Crystal & Symmetry & System & Theory & ΔE$_{ads}$(OH) at the HSE06 level [eV] \\
\hline
Ni5Pt & P-62m & (10-10) surface & an ML model of the study of adsorption in HSE06 (starting from r²SCAN's structures) & -0.19 \\